Surrogate-model predictions

| crystal | symmetry | system | theory | remark | result |
|---|---|---|---|---|---|
| bulk 2H-WSe2 | - | silver at a tungsten site next to indium replacing a tungsten atom | estimated HSE06 | shallow levels aren't counted | E(-1/-2) − E_VBM 0.89 eV |
| wurtzite AlN | - | one C atom in an interstitial position adjacent to substitutional O on the N site | estimated HSE06 | shallow levels aren't counted | thermodynamic 0/-1 level above the valence band 2.99 eV |
| monoclinic HfO2 | P21/c | 1NN complex of In at a site normally held by Hf with one Fe atom in an interstitial position | surrogate HSE06 | - | charge-conserving binding energy for In_Hf(-1) + Fe_i(+4) → In_Hf–Fe_i(+3) 1.42 eV |
| AlAs | F-43m | P migration by the interstitial mechanism, zinc-blende, charge +1 | ML-predicted r2SCAN | - | rate-limiting migration barrier 0.72 eV |
| α-Al2O3 | R-3c | Fe_Al substitution next to a Fe_Al substitution | ML-estimated HSE06 | - | reaction energy gain for Fe_Al(0) + Fe_Al(0) → Fe_Al–Fe_Al(0) 0.29 eV |
| cubic Y2O3 | - | Cl on O's site next to Zn on Y's site | ML-HSE06 | - | binding energy (positive if they attract) (Cl_O(+1) + Zn_Y(-1) → Cl_O–Zn_Y(0)) 1.63 eV |
| 4H-SiC | P63mc | vanadium (V, which isn't a vacancy) on C's site next to interstitial C | surrogate hybrid DFT (HSE06) | shallow levels aren't counted | charge-state transition level (3+/2+) referenced to the VBM 0.53 eV |
| BeO | P63mc | Ta(i) carrying total charge +3, wurtzite | ML-estimated r2SCAN | - | migration barrier 2.18 eV |
| zinc-blende SiGe | - | In occupying one Ge site adjacent to C occupying one Ge site, an ordered alloy | ML-predicted HSE06 | - | binding energy (positive if they attract) (C_Ge(0) + In_Ge(-1) → C_Ge–In_Ge(-1)) 0.28 eV |
| orthorhombic Si2N2O | - | Al occupying one Si site and substitutional Ta on the Si site on neighbouring sites | ML-HSE06 | - | binding energy when E_F lies at the conduction band's bottom -0.49 eV |
| baddeleyite (ZrO2) | - | Al_Zr-Na_Zr complex | ML-HSE06 | shallow levels aren't counted | -1/-2 transition level relative to the CBM (downward) 4.01 eV |
| cuprite Cu2O | - | complex of substitutional Cd on the Cu sublattice and an extra, interstitial N atom | ML-HSE06 | - | binding energy (positive if they attract) (between neutral defects) 1.55 eV |
| wurtzite ZnO | - | nearest-neighbour pair of Al on the Zn sublattice and one Ca atom in place of a host Zn atom | estimated HSE06 | - | pair binding energy at total charge +1 0.07 eV |
| zinc-blende ZnSe | F-43m | Al substituting for Zn and a single Cu interstitial on neighbouring sites | ML-HSE06 | - | fixed-charge binding energy for Al_Zn(+1) + Cu_i(-1) → Al_Zn–Cu_i(0) 0.73 eV |
| β-Ga2O3 | - | interstitial O immediately neighbouring Cu at an interstitial site | ML-HSE06 | shallow levels aren't counted | ε(0/-1) referenced to the valence band edge 2.83 eV |
| α-quartz SiO2 | - | one Be atom in an interstitial position directly beside one Na atom in an interstitial position | ML-HSE06 | - | binding energy for E_F pinned at the valence band's top -1.64 eV |
| InGaZnO4 | P2/m | Y substituting for In next to substitutional Al on the In site, an ordered alloy | ML-HSE06 | - | energy gain upon Al_In(+1) + Y_In(0) → Al_In–Y_In(+1) 0.19 eV |
| diamond cubic Si | - | V_Si defect adjacent to W at a site normally held by Si | ML-HSE06 | - | binding energy associated with W_Si(+1) + v_Si(-1) → W_Si–v_Si(0) 2.8 eV |
| wurtzite GaN | P63mc | nearest-neighbor pair of substitutional Zr on the Ga sublattice and Ta replacing a Ga atom | ML-estimated HSE06 | shallow levels aren't counted | E(+2/+1) − E_VBM 2.37 eV |
| zinc-blende ZnS | - | complex of one F atom in place of a host S atom and one Y atom in place of a host Zn atom at nearest-neighbour separation | surrogate HSE06 | shallow levels aren't counted | +2/0 charge-state transition energy above the VBM 2.05 eV |
| rutile GeO2 | - | Ba on Ge's site next to Be on Ge's site | ML-HSE06 | shallow levels aren't counted | transition level above valence band (+2/+1) 0.18 eV |
| Hf0.5Zr0.5O2 in hafnia's polar orthorhombic form, with Hf and Zr in alternate (001) planes | - | F_O-Fe_Hf complex | estimated HSE06 | - | neutral-state association energy 4.54 eV |
| SnO | P4/nmm | +3 state of interstitial Mn atoms, tetragonal | ML-predicted r2SCAN | - | migration barrier 0.67 eV |
| zinc-blende GaAs | - | Sn_Ga-F_i complex | ML-predicted HSE06 | - | E_B (neutral) 1.64 eV |